Pb(111) in contact with Sr-terminated SrHfO₃(010) was studied in ML-r2SCAN+rVV10 (remark: this method failed a lab check), where its work of separation equals 0.54 J m-2.
Cs2NaMn5Al2Fe2O16 in P1 was studied in ML-HSE06, where its high-frequency dielectric constant ε∞ equals 3.66.